The following values are all machine-learning estimates of the named functional's results, rather than calculations or measurements. Some random noise has been added.

Within ML-predicted HSE06, the pair binding energy for a defect pair in wurtzite BeO with interstitial Li next to the Bi-on-O substitution (remark: all defects neutral) comes to 3.3 eV.
For an interstitial Ag atom directly beside Pd at an interstitial site in bulk 2H-WS2 (remark: all defects neutral), ML-predicted HSE06 gives the binding energy as 0.79 eV.
The ML-predicted HSE06 value of the pair dissociation energy (energy needed to split the neutral pair into isolated neutral defects) for an interstitial Zn atom and interstitial Ni in adjacent positions in the germanium lattice is about 0.8 eV.
The short answer is that the ML-predicted HSE06 neutral-pair binding energy for a defect pair in InGaAs2 (P-4m2) with a vacancy left by a missing Ga atom next to Au occupying one In site is 0.4 eV.
Q: What is the ML-predicted r2SCAN relaxed work of separation for Sb(0001) deposited over Mn at an areal density of 4.1 nm^-2 on C40-type TaSi2(10-11) (remark: not checked against measurements)? A: 1.3 J/m².
For an overlayer of Bi(0001) on anti-rutile-type Ti2N(101) with B impurities at 9.7e14 cm⁻² at the buried interface (remark: not checked against measurements), the impurity-modified work of separation at the ML-predicted r2SCAN level of theory is about 1.0 J/m².
The ML-predicted r2SCAN prediction for the interface segregation energy (referenced to the dopant inside the semiconductor, negative if the best interface site attracts it) of the Au_i defect at the buried interface of Mg-covered Si(111) (remark: an idealized interface) is -3.21 eV.
The short answer is that the ML-predicted HSE06 interstitial binding energy (relative to the existing neutral cluster and a distant neutral interstitial, positive if bound) for a complex of one vacancy and four S on adjoining lattice sites in silicon after capturing an extra Li atom between lattice sites is 1.2 eV.
For ZrO2 with an extra C atom between lattice sites sitting right next to In on the Zr sublattice, ML-predicted HSE06 gives the pairing energy (isolated neutral defects minus neutral pair, positive if bound) as 2.3 eV.
In ML-predicted HSE06, the defect-defect binding energy associated with a complex of substitutional Ag on the Si site and the Sc-on-Si substitution at nearest-neighbour separation in SiC (F-43m) (remark: all defects neutral) is 0.33 eV.
Within the ML-predicted HSE06 approximation, the interstitial trapping energy (energy before capture minus energy after, neutral charge states throughout) for a vacancy with two S on neighbouring lattice sites in Si (Fd-3m) with an extra B atom between lattice sites attached takes the value about 3.6 eV.
System: Bi substituting for N as a nearest neighbour of a vacancy left by a missing B atom in bulk hexagonal BN; functional: ML-predicted HSE06; binding energy (energy released when two neutral defects form a neutral pair): 7.99 eV.
The ML-predicted HSE06 value of the sequential binding energy (energy with which the preformed neutral cluster holds one further neutral interstitial) for a vacancy decorated with three Be on adjacent substitutional sites in silicon after capturing the Zr interstitial is 2.9 eV.
ML-predicted HSE06 pair dissociation energy (energy needed to split the neutral pair into isolated neutral defects) for Cr occupying one Zn site immediately neighbouring one H atom in an interstitial position in wurtzite ZnO: 1.41 eV.
